# ML estimates for known or invented materials (not simulated directly)

We ran ML-r2SCAN+rVV10 on single-layer MoSe₂ in contact with Ag(111) and found that its work of separation without relaxation is 0.71 J/m^2.
When single-layer PtS₂ in contact with RuO₂(110) is calculated with ML-r2SCAN+rVV10, the work of separation without relaxation is 0.42 J/m^2.
We ran ML-r2SCAN+rVV10 on single-layer MoSSe (S side down) in contact with TiSe₂ and found that its work of separation without relaxation is 0.28 J/m^2.
When single-layer MoS₂ in contact with Pd(100) is calculated with ML-r2SCAN+rVV10, the work of separation without relaxation is 1.66 J/m^2.
When single-layer PtTe₂ in contact with Ti(101̄0) is calculated with ML-r2SCAN+rVV10, the work of separation without relaxation is 3.57 J/m^2.
We ran ML-r2SCAN+rVV10 on single-layer PbI₂ in contact with PtTe₂ and found that its work of separation without relaxation is 0.19 J/m^2.
We ran ML-r2SCAN+rVV10 on single-layer BiOI in contact with VTe₂ and found that its work of separation without relaxation is 0.23 J/m^2.
We ran ML-r2SCAN+rVV10 on single-layer ZrNCl in contact with PtTe and found that its work of separation without relaxation is 0.23 J/m^2.
We ran ML-r2SCAN+rVV10 on monolayer α-In2Se3 (octahedral In down) on VS2 and found that its work of separation without relaxation is 0.25 J/m^2.
When single-layer h-BN in contact with ZrC(100) is calculated with ML-r2SCAN+rVV10, the work of separation without relaxation is 0.36 J/m^2.
When single-layer arsenene in contact with Sn(101) is calculated with ML-r2SCAN+rVV10, the work of separation without relaxation is 0.39 J/m^2.
We ran ML-r2SCAN+rVV10 on monolayer InSe on Ru(0001) and found that its work of separation without relaxation is 1.46 J/m^2.
We ran ML-r2SCAN+rVV10 on single-layer GeS in contact with Ag(100) and found that its work of separation without relaxation is 0.82 J/m^2.
When single-layer SnO in contact with VS₂ is calculated with ML-r2SCAN+rVV10, the work of separation without relaxation is 0.26 J/m^2.
When single-layer MoSe₂ in contact with Tl(0001) is calculated with ML-r2SCAN+rVV10, the work of separation without relaxation is 0.48 J/m^2.
When single-layer ZrS₃ in contact with VTe₂ is calculated with ML-r2SCAN+rVV10, the work of separation without relaxation is 0.30 J/m^2.
When single-layer PdS₂ in contact with Co(101̄0) is calculated with ML-r2SCAN+rVV10, the work of separation without relaxation is 2.86 J/m^2.
We ran ML-r2SCAN+rVV10 on single-layer Bi₂Te₃ in contact with Ti(0001) and found that its work of separation without relaxation is 3.75 J/m^2.
We ran ML-r2SCAN+rVV10 on single-layer WSi₂N₄ in contact with Co(101̄0) and found that its work of separation without relaxation is 0.54 J/m^2.
When single-layer PtSe₂ in contact with HfTe₂ is calculated with ML-r2SCAN+rVV10, the work of separation without relaxation is 0.25 J/m^2.
When monolayer SnO on Ti(0001) is calculated with ML-r2SCAN+rVV10, the work of separation without relaxation is 1.74 J/m^2.
When single-layer ZrS₃ in contact with AuIn₂(111) is calculated with ML-r2SCAN+rVV10, the work of separation without relaxation is 0.45 J/m^2.
We ran ML-r2SCAN+rVV10 on monolayer antimonene on Bi(01-12) and found that its work of separation without relaxation is 0.34 J/m^2.
When single-layer PbI₂ in contact with Co(0001) is calculated with ML-r2SCAN+rVV10, the work of separation without relaxation is 0.59 J/m^2.